Properties predicted by machine learning for possibly hypothetical materials

compound  symmetry  case  method  remark  result
β-Al0.75In0.25GaO3/β-(Al0.625Ga0.375)2O3 heterojunction, coherently strained to (001)-oriented β-Ga2O3  -  -  an ML model of a dielectric-dependent hybrid with spin–orbit coupling  this method failed a lab check  conduction band offset E_c(β-Al1.25Ga0.75O3) − E_c(β-Al0.75In0.25GaO3) 0.65 eV
SiS2  P21/c  vacant S site  ML-HSE  further charges may be stable  (0/−) level relative to the valence band maximum 3.60 eV